Crystal & Functional & Remark & Gate threshold voltage shift [V] \\
\hline
amorphous SiO2/HfO2 with a mixed-oxide dipole layer (50% La, 50% Sc, 10.9×10¹⁴ cations/cm²) & ML-r2SCAN & a learned potential made the glass; this method failed a lab check; the HfO2 is largely crystalline & -0.418 \\
amorphous SiO2/HfO2 interface modified by an oxide layer of 50 at.% Be and 50 at.% Li on a cation basis & ML-r2SCAN & a learned potential made the glass; this method failed a lab check; the HfO2 is largely crystalline & -0.450 \\
amorphous SiO2/HfO2 with an oxide layer of P, at 3.6×10¹⁴ cations/cm² & ML-r2SCAN & a learned potential made the glass; this method failed a lab check; the HfO2 is largely crystalline & -0.478 \\
amorphous SiO2/HfO2 interface modified by an oxide layer of 75 at.% Ti and 25 at.% W on a cation basis & ML-r2SCAN & a learned potential made the glass; this method failed a lab check; the HfO2 is largely crystalline & -0.150 \\
amorphous SiO2/HfO2 interface modified by an oxide layer of 50 at.% Ba and 50 at.% Bi on a cation basis & ML-r2SCAN & a learned potential made the glass; this method failed a lab check; the HfO2 is largely crystalline & -1.160 \\
amorphous SiO2/HfO2 interface modified by an oxide layer of 75 at.% W and 25 at.% B on a cation basis & ML-r2SCAN & a learned potential made the glass; this method failed a lab check; the HfO2 is largely crystalline & -0.209 \\
amorphous SiO2/HfO2 interface modified by an oxide layer of 50 at.% Eu and 50 at.% Rb on a cation basis & ML-r2SCAN & a learned potential made the glass; this method failed a lab check; the HfO2 is largely crystalline & -1.302 \\
amorphous SiO2/HfO2 interface modified by an oxide layer of 50 at.% Gd and 50 at.% Rb on a cation basis & ML-r2SCAN & a learned potential made the glass; this method failed a lab check; the HfO2 is largely crystalline & -1.228 \\
amorphous SiO2/HfO2 interface modified by an oxide layer of 50 at.% Cs and 50 at.% Hg on a cation basis & ML-r2SCAN & a learned potential made the glass; this method failed a lab check; the HfO2 is largely crystalline & -1.664 \\
amorphous SiO2/HfO2 interface modified by an oxide layer of 75 at.% Y and 25 at.% Cs on a cation basis & ML-r2SCAN & a learned potential made the glass; this method failed a lab check; the HfO2 is largely crystalline & -0.789 \\
amorphous SiO2/HfO2 gate stack with 3.6×10¹⁴ cations/cm² in its BeO_x dipole layer & ML-r2SCAN & a learned potential made the glass; this method failed a lab check; the HfO2 is largely crystalline & 0.054 \\
amorphous SiO2/HfO2 interface modified by an oxide layer of 75 at.% Ba and 25 at.% Al on a cation basis & ML-r2SCAN & a learned potential made the glass; this method failed a lab check; the HfO2 is largely crystalline & -1.076 \\